Estimates, from a fitted model

Columns: ML-estimated elastic constant C44 [GPa]; ML-estimated Debye temperature [kelvin]; ML-estimated polycrystalline bulk modulus [GPa]; ML-estimated volume per atom [Å^3]
Yb4MgNi | 18.8 162 34.7 28.7
CdClF | 16.1 239 49.2 17.98
Mn2.3Fe0.7Sn | 55 312 73 15.07
MoNbMn | 77 393 213 15.04
Fe1.4Ni2.6 | 114 449 179 11.32
Zr21Fe8Sn7C12 | 87 406 154 15.74
PbCa0.6Sb0.4O3 | 61 335 106 14.26
CeBi5H | 17.5 134 46.7 27.8
rhombohedral SrMg(CO3)2 (R-3) | 33.9 496 84 11.32
B2PSb | 146 611 143 14.50
cubic MnSn (P2_13) | 41.2 295 64 18.25